Machine-learning estimates, not calculations

estimated r2SCAN+rVV10 gives BaBiO3(010) deposited on LiAlSi(110) an ideal work of separation of 2.8 J m-2.
estimated r2SCAN+rVV10 predicts that NiAs(10-10) deposited on Rb2PtCl6(110) (remark: this method failed a lab check: work of separation) has an ideal work of separation of 0.3 J m-2.
estimated r2SCAN+rVV10 gives LaRh2(110) deposited on ScS(100) an ideal work of separation of 2.4 J m-2.
estimated r2SCAN+rVV10 gives Pd3Te2(021) deposited on PaIr3(100) an ideal work of separation of 2.8 J m-2.
estimated r2SCAN+rVV10 gives BaZrO3(100) deposited on tetragonal GeO2(110) an ideal work of separation of 1.1 J m-2.
estimated r2SCAN+rVV10 gives Pm-3m HoTl(110) on Cc Cu2GeS3(010) (remark: this method failed a lab check: work of separation) an ideal work of separation of 2.1 J m-2.
estimated r2SCAN+rVV10 predicts that TiSe(10-10) deposited on MgPd(100) has an ideal work of separation of 1.7 J m-2.
estimated r2SCAN+rVV10 predicts that V(100) deposited on VS4(010) (remark: this method failed a lab check: work of separation) has an ideal work of separation of 5.2 J m-2.
estimated r2SCAN+rVV10 gives Pm-3m ScAl3(100) on R-3m Y2C(10-14) an ideal work of separation of 2.1 J m-2.
estimated r2SCAN+rVV10 predicts that Ru(0001) deposited on MoSi-terminated A15-type Mo3Si(001) (remark: this method has passed no lab check, and failed one on pairs that react) has an ideal work of separation of 4.9 J m-2.
estimated r2SCAN+rVV10 predicts that Re(0001) deposited on ζ-Fe2N-type Mo2C(101) (remark: this method has passed no lab check, and failed one on pairs that react) has an ideal work of separation of 4.5 J m-2.
estimated r2SCAN+rVV10 gives C2/m NbSb2(20-1) on Pm-3m TmAu(110) an ideal work of separation of 2 J m-2.
estimated r2SCAN+rVV10 gives ZrMo2(100) deposited on NdCd(110) an ideal work of separation of 3 J m-2.
estimated r2SCAN+rVV10 predicts that P42/n Zr3Ge(100) on P63/mmc MnAs(10-10) has an ideal work of separation of 2.9 J m-2.
estimated r2SCAN+rVV10 gives Pm-3m MgAg(111) on R-3m PtTe(0001) an ideal work of separation of 1.2 J m-2.
estimated r2SCAN+rVV10 predicts that AlB2(0001) deposited on NaHoS2(0001) (remark: this method failed a lab check: work of separation) has an ideal work of separation of 0.5 J m-2.
estimated r2SCAN+rVV10 predicts that VB(010) deposited on NbSe2(0001) has an ideal work of separation of 2.8 J m-2.
estimated r2SCAN+rVV10 predicts that Pm-3m LaMg(111) on Fm-3m Rb2S(111) (remark: this method failed a lab check: work of separation) has an ideal work of separation of 0.8 J m-2.
estimated r2SCAN+rVV10 gives MgSb2O6(001) deposited on BaSnF6(10-10) an ideal work of separation of 0.7 J m-2.
estimated r2SCAN+rVV10 gives Co2B(110) deposited on PrOI(001) (remark: this method failed a lab check: work of separation) an ideal work of separation of 0.6 J m-2.
estimated r2SCAN+rVV10 gives V5Si3(110) deposited on GeS(100) (remark: this method failed a lab check: work of separation) an ideal work of separation of 2.6 J m-2.
estimated r2SCAN+rVV10 gives TiH2(112) deposited on MgPd(110) an ideal work of separation of 2.3 J m-2.
estimated r2SCAN+rVV10 gives Au(110) deposited on LuPd(100) an ideal work of separation of 3.9 J m-2.
estimated r2SCAN+rVV10 predicts that Fe(110) deposited on FeSe2(001) (remark: this method failed a lab check: work of separation) has an ideal work of separation of 2.8 J m-2.
estimated r2SCAN+rVV10 predicts that La2BiO2(103) deposited on NiS(10-11) has an ideal work of separation of 1.2 J m-2.
estimated r2SCAN+rVV10 predicts that HfB2(10-11) deposited on PdS(001) (remark: this method failed a lab check: work of separation) has an ideal work of separation of 2.8 J m-2.
estimated r2SCAN+rVV10 gives Pt(111) deposited on SiO2(100) (P4_12_12) (remark: this method failed a lab check: work of separation) an ideal work of separation of 2.1 J m-2.
estimated r2SCAN+rVV10 predicts that TiAl(110) deposited on PrSF(001) (remark: this method failed a lab check: work of separation) has an ideal work of separation of 1.7 J m-2.
estimated r2SCAN+rVV10 predicts that TiAl3(001) deposited on V3Ge(100) has an ideal work of separation of 3.6 J m-2.
estimated r2SCAN+rVV10 gives Fm-3m YH2(111) on Pm-3m ZrIr3(111) an ideal work of separation of 2.8 J m-2.
estimated r2SCAN+rVV10 predicts that PtIn2(110) deposited on VB(010) has an ideal work of separation of 3.1 J m-2.
estimated r2SCAN+rVV10 gives ZnO(11-20) deposited on K3As(0001) an ideal work of separation of 0.9 J m-2.